Estimates, from a fitted model

Columns: ML-estimated modulus of compression [GPa]; ML-estimated formation energy [eV/atom]; ML-estimated temperature of fusion [kelvins]; ML-estimated thermal conductivity [W/(cm K)]
N2S is 8.9, 0.67, 283, 0.067
TaC0.8415Si0.1485 is 294, -0.68, 3147, 0.208
C3N is 40.2, 0.19, 1065, 0.364
Ir2Lu2S7 is 105, -1.25, 1759, 0.058
F3LiSr is 79, -3.83, 1239, 0.0351
Au2LuP (space group Fm-3m, #225) is 115, -0.76, 1453, 0.194
As4ClH4NO6 is 25.0, -0.98, 558, 0.0142
MnMoZr is 169, -0.16, 1863, 0.134